According to ML-r2SCAN meta-GGA, SiGe(100) with a CaMg2 overlayer has a specific interface energy γi of -0.2 J/m².
According to ML-r2SCAN meta-GGA, GaN(000-1) with a HfRh overlayer has a specific interface energy γi of 0.5 J/m².
At the ML-r2SCAN meta-GGA level, c-BN(110) with a Hf overlayer shows a specific interface energy γi of 1.3 J/m².
At the ML-r2SCAN meta-GGA level, β-Ga2O3(100) with a C49-TiSi2 overlayer shows a specific interface energy γi of -1.6 J/m².
At the ML-r2SCAN meta-GGA level, 3C-SiC(100) with a ZrRu overlayer shows a specific interface energy γi of 1.6 J/m².
According to ML-r2SCAN meta-GGA, Ge(111) with a TaB overlayer has a specific interface energy γi of 1.9 J/m².
According to ML-r2SCAN meta-GGA, Si(100) with an ErPt2 overlayer, with interfacial H has a specific interface energy γi of 0.1 J/m².
According to ML-r2SCAN meta-GGA, GaN(000-1) with a Ta3Sn overlayer has a specific interface energy γi of 0.4 J/m².
At the ML-r2SCAN meta-GGA level, 3C-SiC(110) with a ScSe overlayer shows a specific interface energy γi of 1.7 J/m².
At the ML-r2SCAN meta-GGA level, β-Ga2O3(-201) with a NbNi3 overlayer shows a specific interface energy γi of 0.8 J/m².
According to ML-r2SCAN meta-GGA, Si(110) with a TiZn2 overlayer has a specific interface energy γi of 0.5 J/m².
At the ML-r2SCAN meta-GGA level, ZnO(0001) with a Be overlayer shows a specific interface energy γi of -4.7 J/m².
At the ML-r2SCAN meta-GGA level, BP(001) with a Ta2B overlayer shows a specific interface energy γi of 1.8 J/m².
According to ML-r2SCAN meta-GGA, Ga2AsP(001) with a Sc3Si5 overlayer has a specific interface energy γi of 0.1 J/m².
At the ML-r2SCAN meta-GGA level, InP(110) with a Ti5Si3 overlayer shows a specific interface energy γi of 0.3 J/m².
At the ML-r2SCAN meta-GGA level, AlSb(001) with a Re3B overlayer shows a specific interface energy γi of 1.6 J/m².
According to ML-r2SCAN meta-GGA, c-BN(110) with a Tb overlayer has a specific interface energy γi of 1.1 J/m².
At the ML-r2SCAN meta-GGA level, Si(111) with a HfNi2Si2 overlayer shows a specific interface energy γi of 1.1 J/m².
At the ML-r2SCAN meta-GGA level, In2AsP(110) with a W5Si3 overlayer shows a specific interface energy γi of 1.5 J/m².
According to ML-r2SCAN meta-GGA, AlGaSb2(110) with a MgB2 overlayer has a specific interface energy γi of 0.9 J/m².
At the ML-r2SCAN meta-GGA level, ZnTe(001) with a Zr3Si2 overlayer shows a specific interface energy γi of 0.5 J/m².
According to ML-r2SCAN meta-GGA, Cd2SeTe(001) with an YAu overlayer has a specific interface energy γi of -0.9 J/m².
At the ML-r2SCAN meta-GGA level, ZnO(10-10) with an AuZn overlayer shows a specific interface energy γi of 0.7 J/m².
According to ML-r2SCAN meta-GGA, AlSb(001) with a LaCu2 overlayer has a specific interface energy γi of -0.8 J/m².